Surrogate-model predictions for known or invented materials (not calculations).

[ML-r2SCAN] CaCuO2 (space group Cmcm): direction-averaged coefficient of linear thermal expansion (CLTE) at 300 K = 12 ppm/K
[ML-r2SCAN] Hf₃TiO₈ (space group P1̄, triclinic): direction-averaged coefficient of linear thermal expansion (CLTE) at 300 K = 7 ppm/K
[ML-r2SCAN] BaBr2 (space group Fm-3m): direction-averaged coefficient of linear thermal expansion (CLTE) at 300 K = 22 ppm/K
[ML-r2SCAN] Ti₂FeAu (space group C2/m, monoclinic): direction-averaged coefficient of linear thermal expansion (CLTE) at 300 K = 11 ppm/K
[ML-r2SCAN] C₁₆H₁₆N₄O₄ (space group P1̄, triclinic): direction-averaged coefficient of linear thermal expansion (CLTE) at 300 K = 20 ppm/K
[ML-r²SCAN, quasi-harmonic to first order] La₃AlNi₂₉Mo (space group F4̄3m, cubic): direction-averaged linear expansion coefficient αL(300 K) computed with the r2SCAN functional = 11 ppm/K
[ML-r2SCAN] Ba₄Bi₂O₉ (space group P3̄c1, trigonal): direction-averaged coefficient of linear thermal expansion (CLTE) at 300 K = 10 ppm/K
[ML-r²SCAN, quasi-harmonic to first order] La₃Sc₄TaN₇ (space group Imm2, orthorhombic): direction-averaged linear expansion coefficient αL(300 K) computed with the r2SCAN functional = 7 ppm/K
[ML-r2SCAN] Sr₅Ta₄O₁₅ (space group P1̄, triclinic): direction-averaged coefficient of linear thermal expansion (CLTE) at 300 K = 9 ppm/K
[ML-r2SCAN] Ca₃In₂Al (space group Cmmm, orthorhombic): direction-averaged coefficient of linear thermal expansion (CLTE) at 300 K = 19 ppm/K
[ML-r2SCAN] Sr2Sn2N (space group P21/m): direction-averaged coefficient of linear thermal expansion (CLTE) at 300 K = 14 ppm/K
[ML-r2SCAN] Rb₃Pa₂UAs₆ (space group P1̄, triclinic): direction-averaged coefficient of linear thermal expansion (CLTE) at 300 K = 15 ppm/K